| Compound | Space group | Theory | Spacing of the two lowest CBs [eV] |
|---|---|---|---|
| ThCs2Ge2O7 | P4_2/mmc | ML-DFT (r2SCAN) | 0.7 |